Learned estimates of DFT results for possibly hypothetical materials (not simulated directly).

Calculations on tetragonal ordered ZnPt3Se0.8S3.2 (#82) with ML-r2SCANh yield a static dielectric constant κ of 12.5.

With ML-r2SCAN, we obtain for CdZnTe2(001) covered by VSi2 an areal energy density of the interface of 1.67 J/m2.

With an ML model of the study of a defect (r2SCAN, against HSE06's band edges), we obtain for the Fe interstitial (Fe_i) in chalcopyrite cadmium silicon phosphide (remark: further charges may be stable) a formation energy of the defect with the Fermi level at mid-gap, under growth conditions that favour it of 2.41 eV.

With ML-r2SCAN and r2SCAN+rVV10, we obtain for tetragonal Cu3NbS3Se (#119) an optical permittivity ε_opt of 6.66.

Calculations on triclinic C14H10N2O2 (#2) with ML-r2SCAN (remark: without LO-TO splitting) yield a maximum zone-center phonon frequency (no LO-TO splitting) of 3238 cm^-1.

With ML-r2SCAN, we obtain for monoclinic YTaCrPt3Rh2 (#6) a ΔHf of -0.73 eV atom⁻¹.

Calculations on CuAu(101) on Mo2N(100) (anti-anatase structure) with ML-r2SCAN+rVV10 (remark: this method failed a lab check) yield a work of separation of 2.80 J/m2.

Calculations on a neutral Se vacancy defect (VSe) in hexagonal HfSe (hafnium selenide) (#194) (at the Se-rich extreme) with ML-r2SCAN yield an E_f of 4.06 eV.